Output of a DFT surrogate for real and hypothetical materials (not calculations)

| compound | space group | method | E_f [eV/atom] |
|---|---|---|---|
| monoclinic C12H10Br2HgP4O2 | P2/c | ML-r2SCAN+rVV10 | -0.17 |